# Learned estimates of DFT results for possibly hypothetical materials (not simulated directly)

We ran ML-r2SCAN+rVV10 on C5H4 [P21/m] and found that its effective mass of a hole (m*h) is 3.4 m₀.
We ran ML-r²SCAN on orthorhombic Mg₁₆Zn₇CuAu₁₆ [Pmmm, No. 47] and found that its G is 28.3 GPa.
We ran ML-HSE06 on the H interstitial in monoclinic RbLiMoO₄ (rubidium lithium molybdate) [Cc, No. 9] (remark: further charges may be stable) and found that its trap level Et − Ev (+/0) is 4.13 eV.
When tetragonal Zr₂TiNbCuO₉ [I4̄m2, No. 119] is calculated with ML-r2SCAN+D4 (remark: without LO-TO splitting), the highest Γ-point phonon frequency is 813 cm^-1.
When BaZn2P2 [P-3m1] is calculated with ML-r²SCAN, the effective mass of a hole (m*h) is 0.43 m₀.
When the LaₓY₁₋ₓLuO₃ (x = 0.5)/La₀.₅Bi₀.₅In₀.₅Lu₀.₅O₃ heterojunction, (001) orientation, at the in-plane lattice constant of KTa₀.₅Sb₀.₅O₃ is calculated with an ML model of a dielectric-dependent hybrid+SOC (remark: this method failed a lab check), the conduction band step from La₀.₅Y₀.₅LuO₃ to La₀.₅Bi₀.₅In₀.₅Lu₀.₅O₃ is -1.98 eV.
We ran ML-r²SCAN on orthorhombic HfMgTi₄Zn₄Te₄ [Immm, No. 71] and found that its G is 37.4 GPa.
When melt-quenched amorphous 23.5Ta₂O₅·43.2HfO₂·33.3SiO₂ is calculated with ML-r²SCAN (remark: a learned potential made the glass), the static dielectric constant is 12.3.
We ran ML-r2SCAN with HSE06 band edges on Pd on Sb's site in ZnSb [Pbca] (remark: further charges may be stable) and found that its trap level Et − Ev (0/-) is 0.07 eV.
We ran ML-r2SCAN+U on orthorhombic CoWO₃(SeO₄) [Pmmn, No. 59] and found that its effective mass of a hole (m*h) is 8.5 m₀.
When rhombohedral ZrBr₂ (zirconium dibromide) [R3m, No. 160] is calculated with ML-r2SCAN+rVV10, the Tr(κL)/3 of the isotopically pure material at 300 K (BTE, r2SCAN functional) is 16.1 W/m·K.
When trigonal Mg₂Cu₃Zn [P3̄m1, No. 164] is calculated with ML-r²SCAN, the heat of formation is -0.09 eV/atom.
When FeP₂ (010) (Pnnm)/PbF₄ (001) (I4/mmm) is calculated with ML-r2SCAN+rVV10 with HSE06 band edges, the valence band step from PbF₄ to FeP₂ is 2.47 eV.
We ran ML-r²SCAN on monoclinic Pb₄Sn₂NbSbO₁₃ [P2₁, No. 4] and found that its G is 73 GPa.
We ran ML-r²SCAN on tetragonal Sc₂OC [I4̄2d, No. 122] (remark: without LO-TO splitting) and found that its highest Γ-point phonon frequency is 627 cm^-1.
When Cu(111) on Hf-ended SrHfO3(010) (orthorhombic perovskite structure) is calculated with ML-r2SCAN+rVV10 (remark: this method failed a lab check), the interfacial work of separation is 1.17 J/m2.
When single-layer InSe on a Ni (110) electrode is calculated with ML-r2SCAN+rVV10, the work of separation without relaxation is 1.69 J/m2.
When the (011̄3) facet of trigonal MgAl₂H₈ (magnesium tetrahydroaluminate) [P3̄m1, No. 164] is calculated with ML-r2SCAN+rVV10, the VBM depth below vacuum is 7.35 eV.
When Bi substituting for Se in hexagonal B₄Se₃S₃ [P6̄2c, No. 190] is calculated with ML-HSE06 (remark: further charges may be stable), the trap level Et − Ev (0/-) is 1.73 eV.
We ran ML-r²SCAN on orthorhombic Gd₂ZrN₃ [Pnma, No. 62] and found that its predicted electronic band gap is 0.00 eV.
We ran ML-r²SCAN on the (112̄0) facet of rhombohedral Ba₃MgZn₃InAg₂Au₂ [R3m, No. 160] and found that its surface energy is 0.67 J/m2.
When monoclinic Hf₄Th₂SeS₂ [P2/c, No. 13] is calculated with ML-r2SCAN, quasi-harmonic to first order, the direction-averaged linear expansion coefficient αL(300 K) computed with the r2SCAN functional is 8.3 ×10⁻⁶ K⁻¹.
When monoclinic Dy₃LaO₆ [P2₁/m, No. 11] is calculated with ML-r²SCAN, the electronic dielectric permittivity εel (r2SCAN meta-GGA) is 4.19.
When a dilute W solute in Sb [R-3m] is calculated with ML-r2SCAN+rVV10, the enthalpy of solution from the pure element is 3.23 eV.
We ran ML-r²SCAN on orthorhombic La₂P₄O₁₃ (lanthanum tetraphosphate) [C222₁, No. 20] and found that its effective mass of electrons is 28 m₀.
When the (100) facet of cubic SnBi₄Se₈ [F4̄3m, No. 216] is calculated with ML-r2SCAN+rVV10, the VBM depth below vacuum is 5.33 eV.
When MnCoBiRuO6 [P63] is calculated with ML-r2SCAN+U and HSE06, the optical permittivity ε_opt is 6.81.
When melt-quenched amorphous Ga₁₂As₄₅S₄₃ is calculated with ML-r2SCAN+D3 (remark: a learned potential made the glass), the formation energy E_f is -0.18 eV/atom.
We ran ML-r²SCAN on CaAg deposited on β-Ga₂O₃ (100) and found that its areal energy density of the interface is -3.39 J/m2.
When monoclinic RbPuCl₄ [P2₁/c, No. 14] is calculated with ML-HSE06, the predicted electronic band gap is 3.41 eV.
When melt-quenched amorphous Ge₁₀As₁₈Se₈S₆₄ is calculated with ML-r2SCAN+D3 (remark: a learned potential made the glass), the formation energy E_f is -0.08 eV/atom.
When the B interstitial in cubic GaP (gallium(III) phosphide) [F4̄3m, No. 216] is calculated with an ML model of the study of a defect (r2SCAN, against HSE06's band edges, with one trapped carrier's self-interaction removed) (remark: further charges may be stable), the E_form (mid-gap Fermi level, growth conditions favoring the defect) is 4.66 eV.